Predictions of a model fitted to DFT for real and hypothetical materials (not first-principles results):

ML-HSE06 with spin–orbit coupling predicts that the Zn0.375Cd0.625Se/Al0.375Ga0.625As0.375Sb0.625 heterojunction, (001) orientation, at the in-plane lattice constant of InP has a predicted bandgap of Zn0.375Cd0.625Se of 1.60 eV. ML-HSE06 with spin–orbit coupling gives the AlP0.9375Sb0.0625/GaP heterojunction, (001) orientation, at the in-plane lattice constant of In0.0625Al0.9375P a predicted bandgap of AlP0.9375Sb0.0625 of 1.87 eV. ML-HSE06 with spin–orbit coupling predicts that Si0.1875Ge0.8125/Si0.96875Ge0.03125 on Si0.59Ge0.41(001) has a predicted bandgap of Si0.1875Ge0.8125 of 0.77 eV. ML-HSE06 with spin–orbit coupling gives the ZnS0.4375Te0.5625/Zn0.625Cd0.375S0.8125Se0.1875 heterojunction, (110) orientation, at the in-plane lattice constant of GaAs a predicted bandgap of ZnS0.4375Te0.5625 of 2.03 eV. ML-HSE06 with spin–orbit coupling predicts that the In0.25Al0.6875Ga0.0625As/GaAs0.5625Sb0.4375 heterojunction, (110) orientation, at the in-plane lattice constant of InP has a predicted bandgap of In0.25Al0.6875Ga0.0625As of 1.63 eV. ML-HSE06 with spin–orbit coupling predicts that CdSe/In0.4375Ga0.5625As0.125Sb0.875 on In0.3125Ga0.6875Sb(001) has a predicted bandgap of CdSe of 1.20 eV. ML-HSE06 with spin–orbit coupling gives the GaSb/In0.75Ga0.25As0.75Sb0.25 heterojunction, (110) orientation, at the in-plane lattice constant of GaSb a predicted bandgap of GaSb of 0.58 eV. ML-HSE06 with spin–orbit coupling gives the In0.9375Al0.0625As0.125P0.875/In0.5Ga0.5As heterojunction, (001) orientation, at the in-plane lattice constant of InP a predicted bandgap of In0.9375Al0.0625As0.125P0.875 of 1.36 eV. ML-HSE06 with spin–orbit coupling predicts that the CdS0.8125Te0.1875/Zn0.375Cd0.625Se0.9375Te0.0625 heterojunction, (110) orientation, at the in-plane lattice constant of InP has a predicted bandgap of CdS0.8125Te0.1875 of 1.53 eV. ML-HSE06 with spin–orbit coupling predicts that AlAs0.875P0.125/In0.125Ga0.875As on In0.25Al0.75As(110) has a predicted bandgap of AlAs0.875P0.125 of 1.88 eV. ML-HSE06 with spin–orbit coupling predicts that the Si0.34375Ge0.65625/Si0.75Ge0.25 heterojunction, (001) orientation, at the in-plane lattice constant of Si has a predicted bandgap of Si0.34375Ge0.65625 of 0.66 eV. ML-HSE06 with spin–orbit coupling predicts that the GaSb/GaAs0.375Sb0.625 heterojunction, (001) orientation, at the in-plane lattice constant of InAs has a predicted bandgap of GaSb of 0.61 eV. ML-HSE06 with spin–orbit coupling gives the InAs0.9375P0.0625/Al0.0625Ga0.9375As0.4375Sb0.5625 heterojunction, (001) orientation, at the in-plane lattice constant of InP a predicted bandgap of InAs0.9375P0.0625 of 0.380 eV. ML-HSE06 with spin–orbit coupling gives the In0.25Ga0.75P0.9375Sb0.0625/Al0.625Ga0.375As heterojunction, (110) orientation, at the in-plane lattice constant of GaAs a predicted bandgap of In0.25Ga0.75P0.9375Sb0.0625 of 1.77 eV. ML-HSE06 with spin–orbit coupling predicts that the In0.1875Al0.75Ga0.0625As/Al0.3125Ga0.6875As heterojunction, (001) orientation, at the in-plane lattice constant of GaAs0.875P0.125 has a predicted bandgap of In0.1875Al0.75Ga0.0625As of 1.77 eV. ML-HSE06 with spin–orbit coupling predicts that InSb/In0.375Al0.3125Ga0.3125Sb on InP0.125Sb0.875(110) has a predicted bandgap of InSb of 0.101 eV. ML-HSE06 with spin–orbit coupling predicts that the Si0.90625Ge0.09375/ZnS0.625Se0.375 heterojunction, (110) orientation, at the in-plane lattice constant of Zn0.6875Cd0.3125S has a predicted bandgap of Si0.90625Ge0.09375 of 1.13 eV. ML-HSE06 with spin–orbit coupling gives the GaAs0.8125P0.1875/Al0.6875Ga0.3125As0.75Sb0.25 heterojunction, (001) orientation, at the in-plane lattice constant of GaAs a predicted bandgap of GaAs0.8125P0.1875 of 1.45 eV. ML-HSE06 with spin–orbit coupling gives the ZnTe/AlAs0.8125P0.1875 heterojunction, (001) orientation, at the in-plane lattice constant of InAs a predicted bandgap of ZnTe of 1.94 eV. ML-HSE06 with spin–orbit coupling gives the In0.75Ga0.25As/In0.25Al0.75As0.375Sb0.625 heterojunction, (001) orientation, at the in-plane lattice constant of GaAs0.0625P0.9375 a predicted bandgap of In0.75Ga0.25As of 0.478 eV. ML-HSE06 with spin–orbit coupling gives the AlP0.6875Sb0.3125/In0.5Al0.375Ga0.125As heterojunction, (001) orientation, at the in-plane lattice constant of InAs a predicted bandgap of AlP0.6875Sb0.3125 of 0.78 eV. ML-HSE06 with spin–orbit coupling predicts that the In0.375Al0.625P/In0.875Ga0.125P heterojunction, (001) orientation, at the in-plane lattice constant of GaAs0.6875Sb0.3125 has a predicted bandgap of In0.375Al0.625P of 1.88 eV. ML-HSE06 with spin–orbit coupling predicts that the GaAs0.125P0.875/Hg0.125Zn0.875Se heterojunction, (110) orientation, at the in-plane lattice constant of Al0.1875Ga0.8125As has a predicted bandgap of GaAs0.125P0.875 of 1.69 eV. ML-HSE06 with spin–orbit coupling predicts that the In0.4375Ga0.5625Sb/In0.5625Al0.4375As heterojunction, (001) orientation, at the in-plane lattice constant of InAs has a predicted bandgap of In0.4375Ga0.5625Sb of 0.329 eV.